Surrogate-model predictions

Task: estimate the ML-estimated r2SCAN+rVV10 result for ThNi2(10-10) on a TiSi2(010) (Fddd) substrate.
Answer: work of separation per unit area 4.73 J/m²

Task: estimate the ML-estimated r2SCAN+rVV10 result for ErMg(111) on a SrPd5(10-10) substrate.
Answer: work of separation per unit area 4.15 J/m²